Surrogate-model predictions

Mobile interstitial I with charge +1 in zinc-blende ZnSe was studied in estimated r2SCAN, where its migration energy equals 0.69 eV.

Within ML-estimated HSE06, Ga substituting for Zr paired with S at an O site in monoclinic ZrO2 is found to have an association energy for Ga_Zr(-1) + S_O(+2) → Ga_Zr–S_O(+1) of 1.82 eV.

Within ML-HSE06, the Ag_Al-As_N pair in wurtzite AlN [P63mc] is found to have a defect-pair binding energy for Ag_Al(0) + As_N(+2) → Ag_Al–As_N(+2) of 3.32 eV.

Diffusing Si interstitials carrying total charge +2 in bulk 2H-WSe2 was studied in surrogate HSE06, where its activation energy for migration equals 1.33 eV.